Machine-learning estimates, not calculations

ML-estimated r2SCAN+rVV10 run on R-3m PtCoO2(01-12) on Pm-3m SrTl(100) finished: work of separation W_sep = 2.36 J m-2
ML-estimated r2SCAN+rVV10 run on MAX-phase Ti2GaN(0001) on a cubic ZrIr3(111) substrate finished: work of separation W_sep = 5.45 J m-2
ML-estimated r2SCAN+rVV10 run on cubic YZn(110) on a monoclinic Zn2V2O7(110) substrate (remark: this method failed a lab check: work of separation) finished: work of separation W_sep = 2.26 J m-2
ML-estimated r2SCAN+rVV10 run on cubic NbC(100) on a tetragonal Ta4N5(001) substrate finished: work of separation W_sep = 3.48 J m-2
ML-estimated r2SCAN+rVV10 run on P-421c Pd4Se(001) on Fd-3m MgIn2S4(100) (remark: this method failed a lab check: work of separation) finished: work of separation W_sep = 2.12 J m-2
ML-estimated r2SCAN+rVV10 run on TiAl(101) bonded to V-terminated SrVO3(001) (cubic perovskite structure) (remark: this method has passed no lab check, and failed one on pairs that react) finished: work of separation W_sep = 2.54 J m-2
ML-estimated r2SCAN+rVV10 run on Pnma Na2S5(001) on Pnma MoO3(100) finished: work of separation W_sep = 0.53 J m-2
ML-estimated r2SCAN+rVV10 run on orthorhombic FeAl3Si2(001) on a cubic LiZn(100) substrate finished: work of separation W_sep = 2.27 J m-2
ML-estimated r2SCAN+rVV10 run on P63/mmc TaS2(0001) on Fm-3m BaO(100) (remark: this method failed a lab check: work of separation) finished: work of separation W_sep = 0.68 J m-2
ML-estimated r2SCAN+rVV10 run on Ga(010) bonded to Sc-terminated ScB2(0001) (aluminium diboride structure) (remark: this method has passed no lab check, and failed one on pairs that react) finished: work of separation W_sep = 2.89 J m-2
ML-estimated r2SCAN+rVV10 run on tetragonal YB4(110) on a hexagonal GaN(10-10) substrate (remark: this method failed a lab check: work of separation) finished: work of separation W_sep = 2.51 J m-2
ML-estimated r2SCAN+rVV10 run on monoclinic MoO2(100) on a TiAl3-type NbGa3(101) substrate finished: work of separation W_sep = 1.95 J m-2
ML-estimated r2SCAN+rVV10 run on NaCl-type InTe(100) on a chalcopyrite-type ZnSnSb2(110) substrate (remark: this method failed a lab check: work of separation) finished: work of separation W_sep = 0.56 J m-2
ML-estimated r2SCAN+rVV10 run on cubic ZrO2(111) on a trigonal CaMg2Bi2(0001) substrate finished: work of separation W_sep = 0.82 J m-2
ML-estimated r2SCAN+rVV10 run on cubic ScAl3(110) on a cubic VN(100) substrate finished: work of separation W_sep = 2.32 J m-2
ML-estimated r2SCAN+rVV10 run on Ga(010) bonded to BeO(10−10) (wurtzite structure) (remark: this method failed a lab check: a work of adhesion's change between two substrates) finished: work of separation W_sep = 0.37 J m-2
ML-estimated r2SCAN+rVV10 run on tetragonal InGaP2(100) [zincblende (110)] on a tetragonal CuInS2(101) substrate finished: work of separation W_sep = 0.84 J m-2
ML-estimated r2SCAN+rVV10 run on orthorhombic Ag2O3(110) on a rhombohedral Sb2TeSe2(0001) substrate finished: work of separation W_sep = 1.42 J m-2
ML-estimated r2SCAN+rVV10 run on FeB-type ZrGe(001) on a H-phase Ti2AlN(0001) substrate finished: work of separation W_sep = 3.78 J m-2
ML-estimated r2SCAN+rVV10 run on Fm-3m Pb(110) on R-3c Ni3C(01-12) finished: work of separation W_sep = 2.49 J m-2
ML-estimated r2SCAN+rVV10 run on FeB-type ZrGe(001) on an InSe(0001) (P-6m2) substrate (remark: this method failed a lab check: work of separation) finished: work of separation W_sep = 0.7 J m-2
ML-estimated r2SCAN+rVV10 run on orthorhombic Cu2SnTe3(101) on a hexagonal Co(0001) substrate finished: work of separation W_sep = 1.74 J m-2
ML-estimated r2SCAN+rVV10 run on face-centered cubic Ac(111) on an orthorhombic Cu3Ge(001) substrate finished: work of separation W_sep = 2.4 J m-2
ML-estimated r2SCAN+rVV10 run on hexagonal Tb(10-11) on an orthorhombic TiSi(001) substrate finished: work of separation W_sep = 3.07 J m-2
ML-estimated r2SCAN+rVV10 run on cubic Mg3NF3(100) on a cubic CrN(100) substrate finished: work of separation W_sep = 2.71 J m-2
ML-estimated r2SCAN+rVV10 run on P-3m1 Ag2F(10-10) on I-42d ZnSnAs2(100) (remark: this method failed a lab check: work of separation) finished: work of separation W_sep = 1.53 J m-2
ML-estimated r2SCAN+rVV10 run on Rh(111) bonded to BaO-terminated BaSnO3(001) (cubic perovskite structure) (remark: this method failed a lab check: a work of adhesion's change between two substrates) finished: work of separation W_sep = 0.93 J m-2
ML-estimated r2SCAN+rVV10 run on full-Heusler Co2FeAl(110) on a cubic Cs2PtCl6(110) substrate (remark: this method failed a lab check: work of separation) finished: work of separation W_sep = 0.74 J m-2
ML-estimated r2SCAN+rVV10 run on tetragonal Cr5B3(112) on a hexagonal Cr2AlC(0001) substrate finished: work of separation W_sep = 5.65 J m-2
ML-estimated r2SCAN+rVV10 run on orthorhombic Ta5B6(010) on a tetragonal PtS(101) substrate (remark: this method failed a lab check: work of separation) finished: work of separation W_sep = 2.47 J m-2
ML-estimated r2SCAN+rVV10 run on monoclinic TaS3(10-1) on a cubic RbBr(110) substrate (remark: this method failed a lab check: work of separation) finished: work of separation W_sep = 0.26 J m-2
ML-estimated r2SCAN+rVV10 run on P4/mmm CuAu(101) on Pm-3m RuAl(100) finished: work of separation W_sep = 3.49 J m-2